{"compound": "Fe(110)/Mg2SiO4(100)", "method": "ML-r²SCAN+rVV10", "remark": "this method failed a lab check", "work of separation [J/m²]": 1.17}
{"compound": "Te2SO7", "space_group": "Pmn21", "system": "Sn on Te's site, in the growth that favours it most", "method": "ML-r²SCAN+rVV10 with HSE06 band edges", "remark": "further charges may be stable", "formation energy with Fermi level in mid gap [eV]": 0.86}
{"compound": "CaZr2Hf2UN6", "space_group": "C222_1, #20", "method": "ML-r2SCAN", "estimated band gap [eV]": 0.00}
{"compound": "TbSnGe", "space_group": "Cmcm", "system": "neutral Sn vacancy, Sn-rich", "method": "ML-r2SCAN", "defect formation energy [eV]": 1.33}
{"compound": "Zn0.4375Cd0.5625Se/In0.5Ga0.5As0.5Sb0.5 on In0.1875Al0.8125As(001)", "method": "ML-HSE06+SOC", "remark": "this method failed a lab check", "electron barrier from the first layer into the second [eV]": 0.21}
{"compound": "Ag4P2S7", "space_group": "C2/c, #15", "system": "As dopant on a S site", "method": "ML-HSE06", "remark": "further charges may be stable", "transition level above valence band (+1/0) [eV]": 0.28}
{"compound": "iridium containing dissolved gold at 500 kelvin", "method": "ML-r2SCAN", "free energy of segregation to grain boundaries [eV]": -0.72}
{"compound": "Ga44Te37Si19 glass", "method": "ML-r²SCAN+D3", "remark": "a learned potential made the glass", "formation energy [eV/atom]": -0.19}
{"compound": "NiZnO2", "space_group": "Pnma, #62", "system": "Li dopant on a Zn site", "method": "ML-DD-RSH-CAM", "remark": "further charges may be stable", "transition level above valence band (0/-1) [eV]": 0.96}
{"compound": "PbSe2", "space_group": "Pnnm, #58", "method": "ML-r²SCAN+rVV10", "mean electron mass [m_e]": 0.48}
{"compound": "Ba2O6I2F2", "space_group": "P2_12_12_1, #19", "method": "ML-r²SCAN+rVV10", "estimated band gap [eV]": 4.41}
{"compound": "Bi2O3-doped ZnO glass (7.5 mol% Bi2O3)", "method": "ML-r²SCAN+rVV10", "remark": "a learned potential made the glass", "Young's modulus [GPa]": 74}
{"compound": "Zr2CuTi", "space_group": "P4/mmm, #123", "method": "ML-r2SCAN", "bulk modulus [GPa]": 108}
{"compound": "Li2SnS3", "space_group": "Imm2, #44", "method": "ML-HSE06", "estimated band gap [eV]": 2.26}
{"compound": "ordered Rb2Te0.5S0.5 (110)", "space_group": "P4/mmm, #123", "method": "ML-r²SCAN+rVV10", "ionization energy [eV]": 3.35}
{"compound": "GePd8Pb7O16 (100)", "space_group": "P-1, #2", "system": "from the bulk band edges", "method": "ML-HSE06", "ionization energy [eV]": 4.74}
{"compound": "Ca4P2O(110) (I4/mmm)/Th3TaO4(110) (P-43m)", "method": "ML-r²SCAN+rVV10", "remark": "this method failed a lab check", "work of separation [J/m²]": 1.51}
{"compound": "TlGdW2O8", "space_group": "I-4, #82", "method": "ML-r2SCAN", "shear modulus [GPa]": 31.3}
{"compound": "Pb(111)/WO3(−101)", "method": "ML-r²SCAN+rVV10", "remark": "this method failed a lab check", "work of separation [J/m²]": 0.51}
{"compound": "Co2Ag2SeS3O12", "space_group": "R-3, #148", "method": "ML-r²SCAN+U", "shear modulus [GPa]": 28.4}
{"compound": "MnGe3Te4", "space_group": "Pmn21", "method": "ML-r2SCAN", "electronic permittivity by r2SCAN": 22.2}
{"compound": "GdPaO4", "space_group": "P4/mmm, #123", "system": "neutral O-site vacancy, O-rich", "method": "ML-r2SCAN", "defect formation energy [eV]": 5.74}
{"compound": "Pu2AmB6O3", "space_group": "R-3m, #166", "method": "ML-r²SCAN, quasi-harmonic to first order", "mean linear thermal expansion at 300 K by r2SCAN [10⁻⁶/K]": 7.6}
{"compound": "CuBS2(101) (I-42d)/SrO2(001) (I4/mmm)", "method": "ML-r²SCAN+rVV10", "remark": "this method failed a lab check", "work of separation [J/m²]": 0.59}